{"formula": "CdGaSbTe", "sg": "R3m", "xc": "ML-r2SCAN+rVV10", "remark": "without LO-TO splitting", "maximum zone-center phonon frequency (no LO-TO splitting) [1/cm]": 209}
{"formula": "Ni₂Cu₂Zn₃Ge", "sg": "P4̄m2", "xc": "ML-HSE06 hybrid DFT", "estimated band gap [eV]": 0.00}